## Nb3WIr4 (Pmmm), neutral W vacancy, W-rich
ML-r²SCAN results
formation energy of the unrelaxed defect: 2.43 eV

## Ti5Si3B (P63/mcm), neutral Si-site vacancy, Si-rich
ML-r²SCAN results
formation energy of the unrelaxed defect: 3.79 eV